In Bi2MnTb6 the ML-estimated compression modulus is 53 GPa at room temperature.
In Bi1.7Sb0.3Te1.7Se1.3 the ML-estimated electron affinity is 5.2 electronvolts at room temperature.